# Learned estimates of DFT results for real and hypothetical materials

When the Hf (0001)–1L SnS interface is calculated with ML-r2SCAN+rVV10, the unrelaxed work of separation is 4.50 J/m².
When the Mg (0001)–1L h-BN interface is calculated with ML-r2SCAN+rVV10, the unrelaxed work of separation is 0.19 J/m².
We ran ML-r2SCAN+rVV10 on the NiSi₂ (111)–1L WSSe (S side down) interface and found that its unrelaxed work of separation is 0.35 J/m².
When the Hf (0001)–1L GaSe interface is calculated with ML-r2SCAN+rVV10, the unrelaxed work of separation is 4.26 J/m².
We ran ML-r2SCAN+rVV10 on the RuAl (110)–1L PdSe₂ interface and found that its unrelaxed work of separation is 3.59 J/m².
We ran ML-r2SCAN+rVV10 on monolayer MoS2 on Mo(100) and found that its unrelaxed work of separation is 2.69 J/m².
When monolayer Sb2Te3 on As(0001) is calculated with ML-r2SCAN+rVV10, the unrelaxed work of separation is 0.29 J/m².
When the NbSe₂–1L SnS₂ interface is calculated with ML-r2SCAN+rVV10, the unrelaxed work of separation is 0.24 J/m².
When the Ni (100)–1L Sb₂Te₃ interface is calculated with ML-r2SCAN+rVV10, the unrelaxed work of separation is 2.68 J/m².
We ran ML-r2SCAN+rVV10 on monolayer ZrS3 on VS2 and found that its unrelaxed work of separation is 0.29 J/m².
We ran ML-r2SCAN+rVV10 on monolayer α-In2Se3 (tetrahedral In down) on Rh(110) and found that its unrelaxed work of separation is 2.82 J/m².
We ran ML-r2SCAN+rVV10 on the VN (100)–1L PdSe₂ interface and found that its unrelaxed work of separation is 0.94 J/m².
We ran ML-r2SCAN+rVV10 on the IrO₂ (110)–1L MoSi₂N₄ interface and found that its unrelaxed work of separation is 0.51 J/m².
We ran ML-r2SCAN+rVV10 on monolayer SnS on TiS2 and found that its unrelaxed work of separation is 0.40 J/m².
When the PdTe₂–1L ZrSe₂ interface is calculated with ML-r2SCAN+rVV10, the unrelaxed work of separation is 0.27 J/m².
When the NiSi₂ (110)–1L PdSe₂ interface is calculated with ML-r2SCAN+rVV10, the unrelaxed work of separation is 1.46 J/m².
When the Pt₃Sn (111)–1L SnO interface is calculated with ML-r2SCAN+rVV10, the unrelaxed work of separation is 1.92 J/m².
We ran ML-r2SCAN+rVV10 on the 1T-TaSe₂–1L GaS interface and found that its unrelaxed work of separation is 0.26 J/m².
We ran ML-r2SCAN+rVV10 on the ZrSiSe–1L PbI₂ interface and found that its unrelaxed work of separation is 0.21 J/m².
When the As (011̄2)–1L ZrS₂ interface is calculated with ML-r2SCAN+rVV10, the unrelaxed work of separation is 0.36 J/m².
When the TiN (100)–1L α-In₂Se₃ (tetrahedral In down) interface is calculated with ML-r2SCAN+rVV10, the unrelaxed work of separation is 0.57 J/m².
We ran ML-r2SCAN+rVV10 on monolayer BiOI on Ti(11-20) and found that its unrelaxed work of separation is 1.50 J/m².
We ran ML-r2SCAN+rVV10 on the Ta₂Se–1L MoSSe (Se side down) interface and found that its unrelaxed work of separation is 0.34 J/m².
We ran ML-r2SCAN+rVV10 on monolayer Bi2Se3 on Ru(0001) and found that its unrelaxed work of separation is 2.11 J/m².
We ran ML-r2SCAN+rVV10 on monolayer Bi2Te3 on RhTe2 and found that its unrelaxed work of separation is 0.32 J/m².
When the NbS₂–1L phosphorene interface is calculated with ML-r2SCAN+rVV10, the unrelaxed work of separation is 0.36 J/m².
When the IrTe₂–1L HfSe₂ interface is calculated with ML-r2SCAN+rVV10, the unrelaxed work of separation is 0.28 J/m².
When the TaSe₂–1L GaS interface is calculated with ML-r2SCAN+rVV10, the unrelaxed work of separation is 0.25 J/m².
We ran ML-r2SCAN+rVV10 on monolayer ZrSe3 on Au(110) and found that its unrelaxed work of separation is 1.08 J/m².
We ran ML-r2SCAN+rVV10 on monolayer GeSe on Y(10-10) and found that its unrelaxed work of separation is 4.75 J/m².
We ran ML-r2SCAN+rVV10 on the Re (0001)–1L GeSe interface and found that its unrelaxed work of separation is 2.69 J/m².
When monolayer α-In2Se3 (tetrahedral In down) on TaN(100) is calculated with ML-r2SCAN+rVV10, the unrelaxed work of separation is 2.85 J/m².